These calculated values have been blurred a little, so none is exact

approximate HSE06 run on HfZrO4 (space group Pc), first-neighbour pair formed by La on the Hf sublattice and W on the Hf sublattice, an ordered alloy finished: -1/-2 level relative to the VBM = 4.49 eV
approximate HSE06 run on diamond (C), Al on the C site next to B on the C site finished: energy of the +1/0 transition above the valence band top = 0.05 eV
approximate HSE06 run on monoclinic HfO2, nearest-neighbor pair of a V_O vacancy and substitutional aluminum on the hafnium sublattice finished: location of ε(+2/+1) above the valence band edge = 0.51 eV
approximate HSE06 run on diamond cubic Si (space group Fd-3m), single Au atom replacing Si paired with Sn at a site normally held by Si at nearest-neighbour distance (remark: at or just beyond a band edge in HSE06) finished: +2/+1 thermodynamic level (from VBM) = 0.34 eV
approximate HSE06 run on 4H-SiC (space group P63mc), vacancy left by a missing Si atom in the first coordination shell of the As_Si substitutional defect (remark: As_Si–v_Si can rearrange into a lower defect) finished: energy of the -1/-2 transition above the valence band top = 2.6 eV
approximate HSE06 run on monoclinic ZrO2, vacant Zr site adjacent to one Ti atom in place of a host Zr atom (remark: the host may rearrange around Ti_Zr–v_Zr(0); the host may rearrange around Ti_Zr–v_Zr(-2); Ti_Zr–v_Zr can rearrange into a lower defect) finished: thermodynamic charge transition level (0/-2) from the valence band = 2.33 eV
approximate HSE06 run on wurtzite GaN, interstitial N atom directly beside an extra H atom between lattice sites finished: (+1/0) level measured from the valence band maximum = 1.55 eV
approximate HSE06 run on rutile GeO2, V_O-V_O pair finished: ε(+1/0) − E_V = 3.05 eV
approximate HSE06 run on α-quartz SiO2, B_Si-Sn_Si complex (remark: the host may rearrange around B_Si–Sn_Si(+1)) finished: +1/0 level relative to the VBM = 0.2 eV
approximate HSE06 run on wurtzite AlN, Li on Al's site finished: location of ε(-1/-2) above the valence band edge = 1.78 eV
approximate HSE06 run on β-Ga2O3, C replacing an O atom finished: +4/0 level relative to the VBM = 1.97 eV
approximate HSE06 run on anatase TiO2, nearest-neighbour configuration of one Nb atom in place of a host Ti atom and Al on the Ti sublattice (remark: the host may rearrange around Al_Ti–Nb_Ti(+2)) finished: (+2/+1) level measured from the valence band maximum = 0.48 eV